Estimates for ideal, clean interfaces

{"compound": "tetragonal AlGaAs2(100) [zincblende (110)] with a cubic NbRh3(110) overlayer", "method": "ML-predicted r2SCAN+rVV10", "remark": "this method failed a lab check: work of separation", "ideal work of separation [J m-2]": 3.54}
{"compound": "tetragonal AgAlTe2(110) with a cubic LaMg2(110) overlayer", "method": "ML-predicted r2SCAN+rVV10", "remark": "this method failed a lab check: work of separation", "ideal work of separation [J m-2]": 1.68}
{"compound": "tetragonal Ta2Ni(110) with a tetragonal Ta2Si(112) overlayer", "method": "ML-predicted r2SCAN+rVV10", "ideal work of separation [J m-2]": 6.22}
{"compound": "Re(0001) on SrF2(110) (fluorite structure)", "method": "ML-predicted r2SCAN+rVV10", "remark": "this method failed a lab check: a work of adhesion's change between two substrates", "ideal work of separation [J m-2]": 0.43}
{"compound": "CuAu(101) on RuO2(101) (rutile structure)", "method": "ML-predicted r2SCAN+rVV10", "remark": "this method has passed no lab check, and failed one on pairs that react", "ideal work of separation [J m-2]": 1.52}
{"compound": "rhombohedral NaYS2(10-14) with a hexagonal YSF(10-10) overlayer", "method": "ML-predicted r2SCAN+rVV10", "ideal work of separation [J m-2]": 0.48}
{"compound": "orthorhombic W2C(101) with a hexagonal Tc(0001) overlayer", "method": "ML-predicted r2SCAN+rVV10", "ideal work of separation [J m-2]": 5.03}
{"compound": "Cd(0001)/MgO(110)", "method": "ML-predicted r2SCAN+rVV10", "remark": "this method failed a lab check: a work of adhesion's change between two substrates", "ideal work of separation [J m-2]": 0.99}
{"compound": "orthorhombic Bi2SiO5(100) with a cubic Rb2Se(110) overlayer", "method": "ML-predicted r2SCAN+rVV10", "ideal work of separation [J m-2]": 0.8}
{"compound": "monoclinic As2Te3(001) with a tetragonal AlInAs2(100) [zincblende (110)] overlayer", "method": "ML-predicted r2SCAN+rVV10", "ideal work of separation [J m-2]": 0.47}
{"compound": "cubic TbHg(111) with an orthorhombic TaB(001) overlayer", "method": "ML-predicted r2SCAN+rVV10", "ideal work of separation [J m-2]": 3.17}
{"compound": "cubic FeNi3(100) with a cubic ThRh3(110) overlayer", "method": "ML-predicted r2SCAN+rVV10", "ideal work of separation [J m-2]": 4.48}